{"formula": "ScInSe2", "sg": "R3m", "case": "Mg on Sc's site", "xc": "ML-r2SCAN+rVV10 with HSE06 band edges", "remark": "further charges may be stable", "(0/−1) thermodynamic transition level above the valence band edge [eV]": 0.0}